Neural-network predictions for possibly hypothetical materials (not calculations).

ML-r²SCAN run on PdCa2Ge12 [P4/mmm] finished: VLT (10 nm film) = 17 %